Machine-learning estimates, not calculations

w-AlN, Si-on-N substitution and one Ti atom in place of a host Al atom on neighbouring sites by ML-estimated HSE06 (remark: shallow levels aren't counted) => transition level above valence band (+3/+2) 0.7 eV
ferroelectric orthorhombic HfO2, Mo_Hf substitutional defect and substitutional Sr on the Hf site side by side by ML-predicted HSE06 => fixed-charge binding energy (q = -1) 0.6 eV
cubic GaP, interstitial Na atom with substitutional B on the Ga site as its nearest neighbour by ML-HSE06 => pair binding energy for a Fermi level at the valence band's top -0.02 eV
hexagonal La2O3 (space group P-3m1), substitutional P on the O sublattice paired with a Sr_La substitution by ML-estimated HSE06 (remark: shallow levels aren't counted) => ε(+2/0) − E_V 2.6 eV
NiSi (space group Pnma), substitutional Na on the Ni sublattice diffusing with a Ni vacancy, orthorhombic by ML-estimated r2SCAN => migration barrier 2.61 eV
diamond cubic Si, vacancy of Si next to interstitial C by ML-predicted HSE06 => binding energy (positive if they attract) (v_Si(0) + C_i(0) → v_Si–C_i(0)) 3.23 eV
cubic Y2O3 (space group Ia-3), nearest-neighbour configuration of Zn on the Y sublattice and the W_Y substitutional defect by estimated HSE06 => Fermi-level-dependent binding energy at mid-gap 1.02 eV
CaF2 (space group Fm-3m), complex of cadmium in place of one calcium atom and a rhenium atom occupying a calcium site by surrogate HSE06 => E_B (neutral) 0.37 eV
alpha-Al2O3 (space group R-3c), O atom at an interstitial site beside Zn replacing an Al atom by ML-estimated HSE06 (remark: shallow levels aren't counted) => 0/-1 level relative to the VBM 1.93 eV
baddeleyite (ZrO2), Fe_Zr-O_i pair by ML-predicted HSE06 (remark: shallow levels aren't counted) => -3/-4 ionization level above the VBM 3.69 eV
bixbyite In2O3, sulfur on the oxygen site paired with a Ti_In substitution by ML-estimated HSE06 (remark: shallow levels aren't counted) => ε(+5/+3) referenced to the valence band edge 0.67 eV
β-Si3N4, P_N-P_Si pair by surrogate HSE06 => energy lowering upon pairing, P_N(0) + P_Si(+1) → P_N–P_Si(+1) 0.76 eV
wurtzite GaN (space group P63mc), S occupying one N site paired with Sr substituting for Ga at nearest-neighbour distance by ML-HSE06 (remark: shallow levels aren't counted) => thermodynamic +1/0 level above the valence band 0.39 eV
zinc-blende SiGe (space group F-43m), Na on Ge's site next to Sb on Si's site, an ordered alloy by surrogate HSE06 => binding energy (positive if they attract) (Fermi level at the valence band's top) 0.61 eV
2H-WS2 (space group P63/mmc), silicon at a tungsten site next to titanium on the tungsten site by ML-HSE06 (remark: shallow levels aren't counted) => E(-2/-3) − E_VBM 1.37 eV
alpha-SnO, first-neighbour pair formed by Li occupying one Sn site and the Co interstitial by ML-HSE06 => binding energy (attraction positive) for Li_Sn(-1) + Co_i(+2) → Li_Sn–Co_i(+1) 1.06 eV